ZrMn2N2 [P6/mmm] by ML-r²SCAN => bulk resistivity at room temperature 62 uOhm cm
a-Sn0.7In0.18Hf0.08W0.04Ox by ML-r²SCAN (remark: a learned potential made the glass) => static dielectric constant 15.3
TcK2Br4Cl2(010) slab [Pnna] by ML-r2SCAN+rVV10 => valence band maximum below the vacuum level 6.25 eV
RaV(PO4)2 [P-1] by ML-r2SCAN+U => hole effective mass 7.8 m₀
Bi3Ba2NaO9 [P-3m1] by ML-r²SCAN => estimated electronic band gap 0.00 eV
Sb2Ag4O8Te [P4/mmm] by ML-r2SCAN+rVV10 => K_0 97 GPa
Ba6Zn2O [P21/c] by ML-r²SCAN (remark: without LO-TO splitting) => highest optical phonon frequency at Γ 234 cm-1
Zn2CuBa [I-4m2] by ML-r²SCAN => K_0 43.8 GPa
Si0.38N0.62 glass (ρ = 2.558 g/cm³) by ML-r2SCAN+rVV10 (remark: a learned potential made the glass) => tensile modulus 284 GPa
Ta0.41Zr0.29Hf0.23La0.07O2.17 glass by ML-r2SCAN+rVV10 (remark: a learned potential made the glass) => material density 7.48 g/cm³
amorphous SiO2/HfO2 interface modified by a layer of yttrium oxide by ML-r²SCAN (remark: a learned potential made the glass; this method failed a lab check; the HfO2 is largely crystalline) => V_t shift -0.389 V
BeS [R3m], neutral Be monovacancy, Be-rich by ML-r²SCAN => E_form 5.17 eV
BaSc2Zr2Sb2S [I4/mmm] by ML-PBEsol with spin–orbit coupling => bulk resistivity at room temperature 56 uOhm cm
InSiSe3 [C2/m], As on Se's site, in the growth that favours it most by ML-r2SCAN+rVV10 with HSE06 band edges (remark: further charges may be stable) => ΔH_f (E_F = E_VBM + E_g/2) 0.79 eV
Cu2In4LuSr3O13(01-12) slab [R32] by ML-r²SCAN => valence band maximum below the vacuum level 4.70 eV
Si0.58Al0.42OxNy glass (N/(N+O) = 0.64) by ML-r2SCAN+rVV10 (remark: a learned potential made the glass) => formation energy -1.80 eV per atom
BeZrN2 [P-42c] by ML-DD-RSH-CAM => estimated electronic band gap 3.13 eV
CuTe/Si(110) interface by ML-r²SCAN => interfacial energy per unit area (γ_int) 0.58 J/m2
Ta2Sr2Rb3Cs2O8F3 [P-1] by ML-r²SCAN => K_0 39.2 GPa
amorphous Ti30Te46Se24 by ML-r2SCAN with HSE06's shift (remark: a learned potential made the glass; this method failed a lab check) => estimated optical band gap (Tauc) 1.17 eV
La21Al14Cu29Ni2Pt2 [C2/m] by ML-r²SCAN => estimated electronic band gap 0.00 eV
IrY2Si [P6_122] by ML-r²SCAN => estimated electronic band gap 0.00 eV
Y2BaO4 [Fd-3m], Ba–Y antisite pair, charge: 0 by ML-r²SCAN => ΔE for site exchange of a nearby atom pair 1.55 eV
C8H6CaO5 [P2_1/c] by ML-r2SCAN+rVV10 => estimated electronic band gap 3.72 eV